Estimates, from a fitted model

For each compound: ML-estimated lattice constant a [ångströms]; ML-estimated formation enthalpy [eV/atom]; ML-estimated bulk modulus [GPa]
tetragonal Ba₀.₅₂K₀.₄₈O₂ (I4/mmm, tetragonal) 4.23 -1.67 41.4
hexagonal Ti₂FeO (P6₃/mmc, hexagonal) 3.88 -1.43 174
Eu0.94Zn0.06Nd2S4 (I-43d) 9.6 -2.38 77
cubic Ti₀.₆₆Mn₀.₂₆₄Ta₀.₀₆₆Mo₀.₀₁C (Fm3̄m, cubic) 4.99 -0.73 252
tetragonal Nd₄InSbO₉ (P4₃2₁2, tetragonal) 9.2 -3.04 115
hexagonal ErSi₄Ir₆ (P6̄m2, hexagonal) 6.9 -0.81 252
cubic FTeSe (P2₁3, cubic) 7.8 -0.82 26.7
Rb5CuP2 (P63/mmc) 5.57 -0.37 19.0
rhombohedral Co₁₂P₅ (R3, rhombohedral) 9.1 -0.46 197
cubic Cu₀.₇₉Rh₂Ni₀.₂₁S₄ (Fd3̄m, cubic) 10.1 -0.52 111
cubic RhW (P2₁3, cubic) 3.00 -0.18 301
NiCoSb6 (Im-3) 9.3 -0.15 90
tetragonal AuAs₂Pr (P4/nmm, tetragonal) 4.13 -0.86 90
hexagonal Ge₀.₃Sn₀.₇ (P6₃/mmc, hexagonal) 4.87 0.01 51
Sc2SnGe2 (P4/mbm) 6.28 -0.71 82
cubic Mg₂RuO₄ (Fd3̄m, cubic) 8.7 -2.25 152
tetragonal Tl₂HgGeSe₄ (I4̄2m, tetragonal) 7.8 -0.34 26.9
Fe2CoIn (F-43m) 5.92 0.00 139
cubic GaNi₄S₈ (F4̄3m, cubic) 9.0 -0.51 98
cubic Y₂Hf₀.₂Zr₁.₈O₇ (Fd3̄m, cubic) 10.3 -3.85 168
cubic RbAu₁₃ (Fm3̄c, cubic) 8.5 -0.04 129
rhombohedral Ta₄BaO₁₁ (R3, rhombohedral) 6.5 -3.20 171
cubic Nb₃.₃₉Al₀.₆₁ (Pm3̄n, cubic) 5.23 -0.14 177
trigonal Na₂Mn₀.₉Mg₀.₁CrF₇ (P3₁21, trigonal) 8.4 -3.02 55
TiSnAs (P4/nmm) 4.01 -0.59 95
tetragonal Ag₂ZnGeTe₄ (I4̄, tetragonal) 6.24 -0.21 41.8
cubic Ca₀.₂₅Mg₀.₇₅O (Fm3̄m, cubic) 4.71 -3.14 143
FeSn0.2Co0.8F6 (R-3) 5.39 -2.40 20.9
hexagonal Ga₃FeCrS₇ (P6₃, hexagonal) 7.7 -0.88 54
hexagonal Na₆K₃AlSb₄ (P6₃/mmc, hexagonal) 8.4 -0.56 21.3
tetragonal Cs₃Re₂Br₁₀O (I4/mmm, tetragonal) 9.8 -1.20 11.2
PrTc2Si2 (I4/mmm) 4.03 -0.67 121